A fitted model's guesses for real and hypothetical materials.

We ran ML-r2SCAN+rVV10 on an Os(0001)/CaMoO4(112) stack (remark: this method failed a lab check) and found that its work of separation is 0.99 J/m².
When CaFe3Al2 (space group Fdd2) is calculated with ML-r²SCAN, the shear modulus is 53 GPa.
When the BiAl0.75Lu0.25O3–La0.5Y0.5GaO3 heterointerface on a (001) LaGaO3 substrate is calculated with an ML model of a dielectric-dependent hybrid with spin–orbit coupling (remark: this method failed a lab check), the hole barrier from the first layer into the second is 0.74 eV.
When SrCrIn5 (space group P4/mmm) is calculated with ML-r²SCAN, the energy of formation is -0.22 eV per atom.
We ran ML-HSE06 on a La4Li6MnS10(100) slab (space group Pbcn) (from the bulk band edges) and found that its ionization potential is 5.59 eV.
When a Si5Se4(001) slab (space group I4/m) is calculated with ML-RPBE, the adsorption energy of H by RPBE is 0.03 eV.
We ran ML-HSE06 on a-Mg-Al-Si-Ti-O (cation ratio Mg:Al:Si:Ti = 50:33:13:4) (remark: a learned potential made the glass) and found that its predicted gap with tail states is 4.85 eV.
We ran ML-r2SCAN+rVV10 on SrMg2Sb2(0001)/CsBr(110) (remark: this method failed a lab check) and found that its work of separation is 0.41 J/m².
We ran ML-r²SCAN on amorphous Si41Ir38Fe21 oxynitride with 41% N (remark: a learned potential made the glass) and found that its static dielectric constant is 12.3.
We ran ML-r²SCAN on a neutral Zr vacancy defect (Vac_Zr) in Zr5ZnNa3 (space group P63/mcm) (at the Zr-rich extreme) and found that its defect formation energy is 1.34 eV.
We ran ML-r²SCAN on the (015) surface of MgAg14Ga (space group Amm2) and found that its surface energy is 0.94 J/m².
We ran ML-r2SCAN+rVV10 on a dilute solid solution of aluminum in C (carbon) (space group P63/mmc) and found that its heat of solution from its element is 6.03 eV.
We ran ML-r2SCAN+rVV10 with HSE06 band edges on a Zn2Ge(111) (Fm-3m)/BeO(10-10) stack and found that its valence offset (film less substrate) is 4.68 eV.
When a-Si32Hf7.5O23.6N36.9 is calculated with ML-r²SCAN (remark: a learned potential made the glass), the static dielectric constant is 9.3.
We ran ML-r²SCAN on amorphous Ga21Si24Sb55 (remark: a learned potential made the glass) and found that its static dielectric constant is 22.3.
When a Ta3Au/AlGaN2(10-10) stack is calculated with ML-r2SCAN with HSE06 band edges (remark: this method failed a lab check), the electron barrier is 1.60 eV.